Calculated results with some random noise added

| formula | space group | system | functional | remark | result |
|---|---|---|---|---|---|
| fluorite-type calcium difluoride | - | gold interstitial migration, +1 charge state | approximate r2SCAN | - | migration barrier (in all three dimensions) 0.75 eV |
| diamond-cubic germanium | - | vacancy-assisted diffusion of substitutional tin on germanium sites, -1 charge state, unpaired electrons: 1 | approximate r2SCAN | At the lowest form or the saddle a carrier is only weakly bound, and spreads over much of the supercell; The program warned of excitonic_instability at the lowest form or on the highest hop, so an electronic state may not be the lowest | migration barrier (in all three dimensions) 0.73 eV |
| m-hafnium(IV) oxide | - | yttrium-silicon pair (Y_Hf–Si_Hf) | approximate HSE06 | the host may rearrange around Si_Hf–Y_Hf(+1) | transition level below conduction band (+1/0) 5.9 eV |
| diamond (carbon) | - | magnesium-aluminum pair (Mg_C–Al_C) | approximate HSE06 | - | transition level above valence band (0/-1) 1.18 eV |
| tungstenite (tungsten(IV) sulfide) | P63/mmc | tungsten divacancy (V_W–V_W) | approximate HSE06 | v_W–v_W(-2) may not be converged; v_W–v_W(-3) may not be converged | transition level below conduction band (-2/-3) 0.15 eV |
| diamond-cubic elemental silicon | - | gold interstitial migration, +1 charge state | approximate r2SCAN | - | migration barrier (in all three dimensions) 0.12 eV |
| monoclinic zirconium(IV) oxide | P21/c | hydrogen-nitrogen pair (H_i–N_O) | approximate HSE06 | N_O–H_i(+6) may not be converged; N_O–H_i(+5) may not be converged | transition level above valence band (+6/+5) 0.66 eV |
| α-quartz silicon(IV) oxide | - | carbon-arsenic pair (C_Si–As_Si) | approximate HSE06 | the host may rearrange around As_Si–C_Si(-1) | binding energy (positive if they attract) (Fermi level at mid-gap) 0.59 eV |
| β-gallium sesquioxide | - | carbon interstitial migration, +4 charge state | approximate r2SCAN | - | migration barrier (along [0 1 0]) 1.51 eV |
| wurtzite gallium mononitride | P63mc | fluorine-beryllium pair (F_i–Be_Ga) | approximate HSE06 | Be_Ga–F_i can rearrange into a lower defect | transition level above valence band (0/-1) 1.49 eV |
| h-boron nitride | - | silicon-carbon pair (Si_B–C_B) | approximate HSE06 | - | transition level above valence band (+2/+1) 2.49 eV |
| rock-salt tantalum(IV) carbide | - | vacancy-assisted diffusion of substitutional copper on tantalum sites | approximate r2SCAN | - | migration barrier (in all three dimensions) 4.29 eV |
| α-Al2O3 | R-3c | C on O's site next to Zn on Al's site | approximate HSE06 | - | transition level above valence band (+2/+1) 3 eV |
| wurtzite AlN | P63mc | C on N's site next to Ti on Al's site | approximate HSE06 | C_N–Ti_Al(+4) may not be converged; C_N(+5) may not be converged | binding energy (positive if they attract) (Fermi level at the valence band's top) -1.41 eV |
| SiC | P63mc | He migration by the interstitial mechanism, 4H, charge 0 | approximate r2SCAN | - | migration barrier (within the (0 0 1) plane) 1.98 eV |
| zinc-blende ZnS | F-43m | sodium-aluminum pair (Na_Zn–Al_Zn) | approximate HSE06 | - | binding energy (positive if they attract) (Fermi level at the conduction band's bottom) 0.43 eV |
| rutile germanium(IV) oxide | P42/mnm | arsenic replacing germanium | approximate HSE06 | - | transition level above valence band (+1/-1) 3.99 eV |
| cubic Sc2O3 | Ia-3 | Al on Sc's site next to Al on Sc's site | approximate HSE06 | - | binding energy (positive if they attract) (Al_Sc(-1) + Al_Sc(0) → Al_Sc–Al_Sc(-1)) 0.27 eV |
| ordered Hf0.5Zr0.5O2 | Pc | yttrium-titanium pair (Y_Zr–Ti_Hf), ordered arrangement of the alloy atoms | approximate HSE06 | the host may rearrange around Ti_Hf–Y_Zr(+1) | binding energy (positive if they attract) (Ti_Hf(+1) + Y_Zr(0) → Ti_Hf–Y_Zr(+1)) -0.08 eV |
| 2H-tungsten(IV) selenide | - | hydrogen-rhenium pair (H_i–Re_W) | approximate HSE06 | the donor level of Re_W is probably too deep | binding energy (positive if they attract) (Fermi level at the conduction band's bottom) 0.38 eV |
| hexagonal La2O3 | P-3m1 | Ge on La's site next to a vacancy of La | approximate HSE06 | the host may rearrange around Ge_La–v_La(-4); Ge_La–v_La(-4) may not be converged; some electrons of Ge_La–v_La(-6) may be the host's own; Ge_La–v_La(-6) may not be converged; Ge_La–v_La can rearrange into a lower defect; the host may rearrange around Ge_La–v_La(-6) | transition level above valence band (-4/-6) 4.82 eV |
| cubic Y2O3 | Ia-3 | N on O's site next to a vacancy of Y | approximate HSE06 | - | transition level above valence band (+4/+2) 0.14 eV |
| ZnO | P63mc | vanadium migration by the interstitial mechanism, wurtzite, charge +3, unpaired electrons: 2 | approximate HSE06 | In r2SCAN a form with the displaced host atom further from the guest, or the host further rearranged, lies up to 0.3 eV below the lowest compact form | migration barrier (in all three dimensions) 1.52 eV |
| alpha-tin(II) oxide | P4/nmm | gallium replacing tin | approximate HSE06 | - | transition level above valence band (+1/0) -0.12 eV |